## WOsSi [F$\bar{4}$3m], (110)-oriented surface
ML-DFT (r2SCAN) results
work function φ: 4.70 eV

## ZrSi$_{2}$ (zirconium disilicide) [I4$_{1}$/amd], (107)-oriented surface
ML-DFT (PBEsol) results
work function φ: 4.27 eV

## CeFe5B2 (1 0 3) [Immm, #71]
ML-DFT (r2SCAN) results
work function φ: 3.85 eV

## Y$_{6}$Sc$_{6}$ZnIn$_{3}$ [F222], (100)-oriented surface
ML-DFT (r2SCAN) results
work function φ: 3.34 eV

## BaPtBi [Pnma], (101)-oriented surface
ML-DFT (PBEsol) results
work function φ: 2.36 eV

## SmNi2Pb (0 0 1) [Pmma, #51]
ML-DFT (r2SCAN) results
work function φ: 3.88 eV

## SrAu$_{5}$Cd [I$\bar{4}$m2], (211)-oriented surface
ML-DFT (r2SCAN) results
work function φ: 3.95 eV

## Ti$_{6}$C$_{2}$N [P4$_{2}$/mnm], (110)-oriented surface
ML-DFT (r2SCAN) results
work function φ: 3.49 eV

## AgRb$_{2}$PtS$_{4}$ [P3], (0001)-oriented surface
ML-DFT (r2SCAN) results
work function φ: 3.56 eV

## HoZn [Pm-3m], (111) surface
ML-DFT (r2SCAN) results
work function φ: 3.24 eV

## MgNb$_{2}$B$_{6}$ [P6/mmm], (0001)-oriented surface
ML-DFT (r2SCAN) results
work function φ: 3.76 eV

## Tc$_{8}$La [I4/mmm], (100)-oriented surface
ML-DFT (r2SCAN) results
work function φ: 3.53 eV